1. Y2Mg3Pt2Sb (space group Cm): ML-r²SCAN crystallographic density D_x 7.3 g/cm^3
2. Co28H8F10S4 (space group C2/c): ML-r2SCAN+rVV10 crystallographic density D_x 6.1 g/cm^3
3. La4Y2WN8 (space group Fm-3m): ML-r2SCAN+D4 crystallographic density D_x 7.0 g/cm^3
4. Ca3Pd2Cu (space group P4/mmm): ML-r²SCAN crystallographic density D_x 5.0 g/cm^3
5. AcSi2 (space group P6/mmm): ML-r2SCAN+rVV10 crystallographic density D_x 6.8 g/cm^3
6. Pd4AsS7 (space group P2_1): ML-r²SCAN crystallographic density D_x 5.4 g/cm^3
7. Cu2GeFeO5 (space group P2/m): ML-r²SCAN crystallographic density D_x 5.6 g/cm^3
8. CoGa2S4 (space group P-3m1): ML-PBEsol crystallographic density D_x 4.1 g/cm^3